tetragonal Ba₂ZnInAs₃Pd (#123) was studied in ML-r²SCAN+rVV10, where its minimum plasma frequency equals 0.62 eV.